Tl2CdSnCl6 (space group R-3) | ML-r²SCAN+rVV10 shifted to the HSE06 gap | Abbe value: 14.6
BiMnF7 (space group P21/m) | ML-r²SCAN+U shifted to the HSE06 gap | Abbe value: 20.4